La8Sn5Sb in I-4 by ML-DFT-r2SCAN => shear modulus 26.0 GPa
amorphous P62Zn38 oxynitride with 65% N by ML-r²SCAN+rVV10 (remark: a learned potential made the glass) => Young's modulus 119 GPa